Machine-learning estimates, not calculations

{"compound": "ferroelectric orthorhombic HfO2", "system": "yttrium-on-hafnium substitution neighboring an iron interstitial", "method": "estimated HSE06", "remark": "shallow levels aren't counted", "trap level Et − Ev (0/+1) [eV]": 2.83}
{"compound": "4H-SiC", "space_group": "P63mc", "system": "fluorine-on-carbon substitution neighboring an oxygen-on-silicon substitution", "method": "ML-predicted HSE06", "E_bind (positive if bound) for F_C[+1] + O_Si[0] ⇌ (F_C–O_Si)[+1] [eV]": 3.15}
{"compound": "beta-Ga2O3", "space_group": "C2/m", "system": "titanium-on-gallium substitution neighboring a nickel interstitial", "method": "estimated HSE06", "E_bind (positive if bound) for Ti_Ga[+1] + Ni_i[+1] ⇌ (Ti_Ga–Ni_i)[+2] [eV]": -0.48}